We used a machine-learned model to estimate what the named method would give for every value below; these are not calculations or measurements. Some random noise has been added.

Surrogate HSE06 predicts the neutral-pair binding energy (positive when the pair is more stable than its separate neutral parts) for the first-neighbour pair formed by interstitial N and Al at an interstitial site in CdTe (F-43m) to be about 3.24 eV.
For the binding energy (neutral pair relative to its separate neutral parts, positive if bound) for the 1NN complex of the Br-on-O substitution with a single Cd atom replacing Hf in polar orthorhombic HfO2, the surrogate HSE06 value is about 5.67 eV.
As for a pair of adjacent defects in monolayer WSe2 comprising an adsorbed Au atom and P substituting for Se, the neutral-pair binding energy (positive when the pair is more stable than its separate neutral parts) with surrogate HSE06 comes out at about 2.1 eV.
In the case of a single vanadium atom replacing Ga adjacent to an extra Li atom between lattice sites in zinc-blende GaAs, the association energy (energy released on pairing, with all species neutral) from surrogate HSE06 is 0.9 eV.
For GaP (F-43m) with S substituting for P sitting right next to N at a site normally held by P, the binding energy (energy released when two neutral defects form a neutral pair) at the surrogate HSE06 level of theory is 0.5 eV.
Result for Bi occupying one N site directly beside As occupying one N site in bulk hexagonal BN, surrogate HSE06 level, neutral-pair binding energy (positive when the pair is more stable than its separate neutral parts): about 0.8 eV.
As for a pair of adjacent defects in Sc2O3 comprising an interstitial Mo atom and N at a site normally held by O, the neutral complex binding energy with surrogate HSE06 comes out at 4.54 eV.
Note on one H atom in place of a host O atom directly beside Pt on the Al sublattice in Al2O3 (C2/m): binding energy (cost of moving the two defects far apart, all species neutral) with surrogate HSE06 is 0.6 eV.
The defect-pair binding energy that surrogate HSE06 assigns to ZnO (P63mc) with the Pd_i defect sitting right next to Sb substituting for O (remark: all defects neutral) is 1.99 eV.
Our surrogate HSE06 estimate of the pairing energy (isolated neutral defects minus neutral pair, positive if bound) for Pd substituting for Cd paired with an interstitial Ag atom at nearest-neighbour distance in zinc-blende CdTe is 1.0 eV.
Method: surrogate HSE06; property: defect-defect binding energy; structure: a defect pair in CeO2 (Fm-3m) with one C atom in place of a host O atom next to Sn occupying one Ce site (remark: all defects neutral); value: 2.4 eV.
